Estimated by a model fitted to DFT

corundum (aluminum(III) oxide), N_i–Se_O center by ML-estimated HSE06 hybrid DFT (remark: shallow levels aren't counted) => E(+1/0) - E_VBM 3.28 eV
ferroelectric orthorhombic hafnium(IV) oxide, Ni_i–Cu_Hf center by ML-estimated HSE06 hybrid DFT (remark: shallow levels aren't counted) => E(-2/-3) - E_VBM 3.93 eV